compound, space group, method, result
NiAl2O4, Fd-3m, "ML-r²SCAN+rVV10, averaged at 300 K", ⟨mh*⟩ 2.87 m_0
ZnIn2Se4, I-4, "ML-HSE06 with spin-orbit coupling where it matters, averaged at 300 K, over all directions", HSE06 mean hole effective mass mh* 0.65 m_0
Po3Ca2Se8, C2/m, ML-r²SCAN+rVV10, effective mass of a hole (m*h) 0.87 m_0
Ba3Si2P4, No. 15, ML-r²SCAN+rVV10, effective mass of a hole (m*h) 1.21 m_0
Mg2RuH4, No. 63, ML-r²SCAN, effective mass of a hole (m*h) 0.93 m_0
RbNb2F12, No. 2, ML-r²SCAN+rVV10, effective mass of a hole (m*h) 36 m_0
KPd2P3, No. 164, ML-r²SCAN, effective mass of a hole (m*h) 0.53 m_0
GdAgTe4O16, No. 47, ML-r²SCAN+U, effective mass of a hole (m*h) 2.78 m_0
Ga4Ge6S15, P63mc, "ML-HSE06 with spin-orbit coupling where it matters, averaged at 300 K", HSE06 mean hole effective mass mh* 1.67 m_0
ordered Cs1.75Rb0.25UBr6, No. 12, ML-r²SCAN+U, effective mass of a hole (m*h) 23.2 m_0
Fr2ZnSiTe4, I-42m, ML-r²SCAN+rVV10, effective mass of a hole (m*h) 0.95 m_0
Ba4PbCl10, No. 166, ML-r²SCAN+rVV10, effective mass of a hole (m*h) 3.8 m_0
K3Rb5TeS3O4, R3m, ML-r²SCAN+rVV10, effective mass of a hole (m*h) 8.5 m_0
Be23Si3P14, Pm, ML-r²SCAN, effective mass of a hole (m*h) 0.40 m_0
TlYNi2O7, No. 215, ML-r²SCAN+U, effective mass of a hole (m*h) 2.26 m_0
Ba6Hf2Th3Ag6Sn4S23, No. 12, ML-r²SCAN, effective mass of a hole (m*h) 1.22 m_0
MnAlF6, R-3m, ML-r²SCAN+U+rVV10, effective mass of a hole (m*h) 4.3 m_0
SrAuLaTe3, No. 63, ML-r²SCAN+rVV10, effective mass of a hole (m*h) 0.57 m_0
CuHf(BO3)2, No. 148, ML-r²SCAN, effective mass of a hole (m*h) 4.1 m_0
N24H26Br2Si2, No. 2, ML-r²SCAN+rVV10, effective mass of a hole (m*h) 10.9 m_0
Ca2Ga2GeO7, No. 4, ML-r²SCAN, effective mass of a hole (m*h) 5.8 m_0
ScHfC2N5, P-1, ML-r²SCAN+rVV10, effective mass of a hole (m*h) 1.32 m_0
Mn2Fe2As6WO23, No. 31, ML-r²SCAN+U, effective mass of a hole (m*h) 7.0 m_0
Si2P2O, No. 164, ML-r²SCAN+rVV10, effective mass of a hole (m*h) 0.69 m_0